ML-r2SCAN gives a neutral Ge vacancy in Ge7SiO16 (Pmmm) (Ge-rich) a ΔE$_{f}$ of 11.3 eV.